Machine-learning estimates, not calculations

β-Si3N4, As in place of one Si atom paired with Te substituting for N by ML-predicted HSE06 => energy lowering upon pairing, As_Si(-1) + Te_N(+1) → As_Si–Te_N(0) 1.88 eV
alpha-Al2O3, Lu on Al's site next to a vacancy of Al by surrogate HSE06 => complex binding energy for total charge -2 0.72 eV
quartz-type GeO2, 1NN complex of one Ta atom in place of a host Ge atom with In occupying one Ge site by ML-estimated HSE06 => energy lowering upon pairing, In_Ge(-1) + Ta_Ge(+1) → In_Ge–Ta_Ge(0) 0.86 eV
tetragonal SrTiO3, nearest-neighbor pair of a V_Sr vacancy and a W atom occupying a Ti site by ML-predicted HSE06 => energy lowering upon pairing, W_Ti(+2) + v_Sr(0) → W_Ti–v_Sr(+2) 0.08 eV
cubic InP (F-43m), La_In-C_i complex by ML-HSE06 => pair binding energy for a Fermi level at the valence band's top 0.41 eV
wurtzite AlN, substitutional strontium on the aluminum sublattice next to zinc in place of one aluminum atom by ML-HSE06 => charge-conserving binding energy for Sr_Al(-1) + Zn_Al(-1) → Sr_Al–Zn_Al(-2) -0.46 eV
orthorhombic Si2N2O, vacancy of N next to interstitial Cr by ML-predicted HSE06 => pair binding energy (v_N(+1) + Cr_i(+1) → v_N–Cr_i(+2)) 0.42 eV
monoclinic ZrO2, Ga on the Zr sublattice adjacent to Se occupying one O site by ML-estimated HSE06 => fixed-charge binding energy (q = -1) 1.15 eV
wurtzite GaN (P63mc), Na on Ga's site next to P on Ga's site by surrogate HSE06 => binding energy for Na_Ga(-1) + P_Ga(+2) → Na_Ga–P_Ga(+1) 1.58 eV
InGaZnO4 (P2/m), substitutional Na on the Zn sublattice beside substitutional Be on the Zn sublattice, an ordered alloy by ML-estimated HSE06 => binding energy for Be_Zn(0) + Na_Zn(0) → Be_Zn–Na_Zn(0) 0.58 eV
2H-MoS2, first-neighbour pair formed by substitutional W on the Mo site and Be at a site normally held by Mo by surrogate HSE06 => binding energy (attraction positive) for Be_Mo(-1) + W_Mo(0) → Be_Mo–W_Mo(-1) -0.03 eV
diamond cubic Si (Fd-3m), Ag_Si-O_i complex by ML-predicted HSE06 => binding energy (positive if they attract) (Fermi level at the valence band's top) 0.64 eV